Values estimated by a neural network for possibly hypothetical materials.

* Pm-3m ScPt(111) on P42/nmc HfO2(001): ML-r²SCAN+rVV10 with HSE06 band edges (remark: this method failed a lab check) electron barrier 1.54 eV
* P63/mmc Zr(10-10) on Pna21 MgGeN2(010): ML-r²SCAN+rVV10 with HSE06 band edges (remark: this method failed a lab check) electron barrier 1.50 eV
* Y₂C(101̄4) [R3̄m] contact to C(110) [Fd3̄m]: ML-r²SCAN+rVV10 with HSE06 band edges (remark: this method failed a lab check) electron barrier 4.13 eV
* Ag(110) [Fm3̄m] contact to Si₃Ge(112) [P4̄m2] [diamond structure (110)]: ML-r²SCAN+rVV10 with HSE06 band edges (remark: this method failed a lab check) electron barrier 0.58 eV
* Pd₃B(001) [Pnma] contact to RbNdO₂(101̄4) [R3̄m]: ML-r²SCAN+rVV10 with HSE06 band edges (remark: this method failed a lab check; 4f levels left out) electron barrier 2.26 eV
* TiRu(110) [Pm3̄m] contact to InGaAs₂(100) [P4̄m2] [zincblende (110)]: ML-r²SCAN+rVV10 with HSE06 band edges (remark: this method failed a lab check) electron barrier -0.23 eV
* RuAl(100) [Pm3̄m] contact to BeTe(111)B [F4̄3m], coincidence cell 2: ML-r²SCAN+rVV10 with HSE06 band edges (remark: this method failed a lab check) electron barrier 1.52 eV
* Fm-3m ZrC(100) on R-3 BaPdF6(01-12): ML-r²SCAN+rVV10 with HSE06 band edges (remark: this method failed a lab check) electron barrier 0.74 eV
* TiAl₃(112) [I4/mmm] contact to 6H SiC(0001)B: ML-r²SCAN+rVV10 with HSE06 band edges (remark: this method failed a lab check) electron barrier 0.99 eV
* Pm-3m TmTl(110) on Ama2 Sr2SnS4(010): ML-r²SCAN+rVV10 with HSE06 band edges (remark: this method failed a lab check; 4f levels left out) electron barrier 0.66 eV
* Cmcm ZrGe2(010) on Fm-3m NaBr(100): ML-r²SCAN+rVV10 with HSE06 band edges (remark: this method failed a lab check) electron barrier 0.81 eV
* Sn(110) [I4₁/amd] contact to Bi₂OS₂(001) [P4/nmm]: ML-r²SCAN+rVV10 with HSE06 band edges (remark: this method failed a lab check) electron barrier -0.27 eV
* Pm-3m YZn(100) on P-4m2 Ga2AsP(100) [zincblende (110)]: ML-r²SCAN+rVV10 with HSE06 band edges (remark: this method failed a lab check) electron barrier 0.95 eV
* I4/mmm NbGa3(112) on C2/c SrSiO3(11-1): ML-r²SCAN+rVV10 with HSE06 band edges (remark: this method failed a lab check) electron barrier 1.99 eV
* Cmcm YGe(010) on F-43m ZnSe(100): ML-r²SCAN+rVV10 with HSE06 band edges (remark: this method failed a lab check) electron barrier 0.74 eV
* I41/amd YSi2(001) on Pnma SrCaSi(100): ML-r²SCAN+rVV10 with HSE06 band edges (remark: this method failed a lab check) electron barrier 0.58 eV
* AuSn₄(010) [Ccce] contact to As₂Se₃(010) [P2₁/c], coincidence cell 2: ML-r²SCAN+rVV10 with HSE06 band edges (remark: this method failed a lab check) electron barrier 0.80 eV
* Mo₃Si(100) [Pm3̄n] contact to NaI(100) [Fm3̄m]: ML-r²SCAN+rVV10 with HSE06 band edges (remark: this method failed a lab check) electron barrier 1.34 eV
* Cmcm ZrSi2(001) on P63/mmc BaAgSb(0001): ML-r²SCAN+rVV10 with HSE06 band edges (remark: this method failed a lab check) electron barrier 0.84 eV
* Pm-3m LaMg(100) on P-3m1 La2O3(0001): ML-r²SCAN+rVV10 with HSE06 band edges (remark: this method failed a lab check) electron barrier 0.98 eV
* ScS(100) [Fm3̄m] contact to AlP(110) [F4̄3m]: ML-r²SCAN+rVV10 with HSE06 band edges (remark: this method failed a lab check) electron barrier 0.72 eV
* Bi(011̄2) [R3̄m] contact to HgCdTe₂(100) [P4̄m2] [zincblende (110)]: ML-r²SCAN+rVV10 with HSE06 band edges (remark: this method failed a lab check) electron barrier -0.10 eV
* Pm-3m FeNi3(111) on R3m InSe(0001): ML-r²SCAN+rVV10 with HSE06 band edges (remark: this method failed a lab check) electron barrier 0.02 eV
* NbB(010) [Cmcm] contact to Bi₂Te₃(0001) [R3̄m]: ML-r²SCAN+rVV10 with HSE06 band edges (remark: this method failed a lab check) electron barrier -0.61 eV